Fm-3m TbAs(100) on Pbcn MgNb2O6(010) was studied in ML-r²SCAN+rVV10 with HSE06 band edges (remark: this method failed a lab check; 4f levels left out), where its n-type Schottky barrier height equals 0.8 eV. Within ML-r²SCAN+rVV10 with HSE06 band edges, antiperovskite Ti3AlN(110)/tetragonal AgAlSe2(101) (remark: this method failed a lab check) is found to have an n-type Schottky barrier height of 0.6 eV. Within ML-r²SCAN+rVV10 with HSE06 band edges, tetragonal TiAlN2(001) [rock salt (100)]/β-ZrMo2O8(001) (remark: this method failed a lab check) is found to have an n-type Schottky barrier height of 0.5 eV. Within ML-r²SCAN+rVV10 with HSE06 band edges, Pbcn Mo2C(101) on Pmn21 Cu3AsS4(010) (remark: this method failed a lab check) is found to have an n-type Schottky barrier height of 0.5 eV.